ML-r²SCAN+rVV10 with HSE06 band edges gives HgCdO₂(100) with a SrSnO₃(001) overlayer a valence band offset E_v(film) − E_v(substrate) of -1.08 eV.
ML-r²SCAN+U gives monoclinic MoP₅O₁₅ [P2₁/m, no. 11] a m_e* of 17.4 m_e.
ML-r²SCAN predicts that Cu/La site exchange in monoclinic La₃Pd₄Cu₂ [C2/m, no. 12] (charge: 0) has a close anti-site pair energy of 2.43 eV.
ML-r²SCAN predicts that crystalline Cr3NbC4 on amorphous ZrO2 with 2 O/nm² between them (remark: a learned potential made the glass) has an ideal work of separation with unrelaxed surfaces of 3.18 J m-2.
ML-r²SCAN with HSE06 band edges gives a substitutional F impurity at the O site (F_O) in monoclinic bismuth(III) arsenate [P2₁/c, no. 14] (in the growth that favours it most) (remark: further charges may be stable) a midgap formation energy of 0.42 eV.
ML-HSE predicts that orthorhombic TaAlSi [Cmcm, no. 63] has a ΔH_f of -0.39 eV/atom.
ML-HSE gives rhombohedral RbNdTe₂ [R-3m, no. 166] (remark: 4f levels left out) a predicted band-gap energy of 1.92 eV.
ML-r²SCAN predicts that cubic NaAuGa [F-43m, no. 216] has a bulk resistivity at room temperature of 21.2 μΩ-cm.
ML-r²SCAN+rVV10 predicts that YBiHfOx glass (Y:Bi:Hf = 52:25:23) (remark: a learned potential made the glass) has a density (d) of 7.16 g/cc.
ML-r²SCAN+U and HSE06 predicts that orthorhombic CuGaCrO₄ [Imm2, no. 44] has a total (electronic + ionic) dielectric constant of 12.9.
ML-r²SCAN predicts that Na2Bi2B2TeO10 [P-1] (at 300 K) has a phonon thermal conductivity of the isotopically pure crystal of 1.84 W/(m·K).
ML-r²SCAN with HSE06 band edges predicts that a TiRu contact on Si(111) (remark: this method failed a lab check) has an n-type SBH of 0.41 eV.
ML-r²SCAN+rVV10 predicts that hafnium gallium oxide glass (Ga/(Hf+Ga) = 0.22) (remark: a learned potential made the glass) has a density (d) of 8.69 g/cc.
ML-r²SCAN+rVV10 with HSE06 band edges predicts that the 1L PtS₂/Sn(101) interface (remark: this method failed a lab check) has an n-type SBH of 0.78 eV.
ML-r²SCAN gives a-ZrO₂ with a V₃Be overlayer (remark: a learned potential made the glass) an ideal work of separation with unrelaxed surfaces of 3.73 J m-2.
ML-r²SCAN predicts that C12H11N3O5 [R-3] has a m_e* of 9.1 m_e.
ML-r²SCAN+rVV10 gives monoclinic PrPF₆ [Cm, no. 8] (remark: 4f levels left out) a predicted band-gap energy of 5.59 eV.
ML-DD-r²SCANH with spin-orbit coupling gives trigonal Li₂V₃Se₄ [P-3m1, no. 164] a predicted band-gap energy of 2.39 eV.
an ML model of a dielectric-dependent hybrid + spin-orbit coupling gives the interface of Pb₀.₅Ba₀.₅ZrO₃ with LaScO₃, strained to PbSnO₃ (001) (remark: this method failed a lab check) a valence band offset E_v(first layer) − E_v(second layer) of 0.55 eV.
ML-r²SCAN predicts that Y2O2S [I4/mmm] has a m_e* of 0.90 m_e.
ML-r²SCAN+rVV10 gives monoclinic Mg₄Zn₆Hg₅S₁₅ [P2₁/c, no. 14] a predicted band-gap energy of 1.63 eV.
ML-HSE gives monoclinic YHo₃Mg₂Ge₂O₁₂ [P2₁/m, no. 11] (remark: 4f levels left out) a predicted band-gap energy of 5.80 eV.
ML-r²SCAN gives Nb and S on each other's sites in TlNbS2 [P-6m2] (charge: 0) a close anti-site pair energy of 7.46 eV.
ML-r²SCAN predicts that a-Al₂O₃ with a crystalline Mo₃Pd overlayer (remark: a learned potential made the glass) has an ideal work of separation with unrelaxed surfaces of 2.12 J m-2.
ML-r²SCAN+rVV10 gives two-layer RbRe₂O₄F₇ (remark: this method failed a lab check) an interlayer separation energy of 0.287 J m-2.
ML-r²SCAN+rVV10 with HSE06 band edges gives a substitutional vanadium impurity at the Mg site in rhombohedral Mg₂BrCl₃ [R-3m, no. 166] (in the growth that favours it most) (remark: further charges may be stable) a midgap formation energy of 0.55 eV.
ML-r²SCAN gives tetragonal BaLa₂ZnSe₅ [I4/mcm, no. 140] a m_e* of 0.53 m_e.
ML-r²SCAN+D3 predicts that La–Ge–As–Se glass (12 at.% La, 17 at.% Ge, 27 at.% As and 44 at.% Se) (remark: a learned potential made the glass) has a predicted E_gap (excl. tail states) of 1.67 eV.
ML-r²SCAN gives tetragonal NiInIO₆ [P4₂nm, no. 102] a directionally averaged lattice thermal conductivity κ_l at 300 K for a monoisotopic composition (Peierls–Boltzmann equation, r2SCAN) of 13.4 W/(m·K).
ML-r²SCAN+rVV10 gives Au2MgZrS4 [P2/m] a hole mass of 0.58 m_e.
ML-r²SCAN predicts that tetragonal Rh₄Pt₂Sn₂B [I4/mmm, no. 139] has a bare plasma frequency ω_pl of 2.63 eV.
ML-HSE gives RbInBeF6 [P21/m] (remark: without LO-TO splitting) a highest optical phonon frequency at Γ of 885 cm^-1.